Surrogate-model predictions

1. orthorhombic PdSi(101) deposited on trigonal PtSe2(0001): estimated r2SCAN+rVV10 separation work 0.9 J/m^2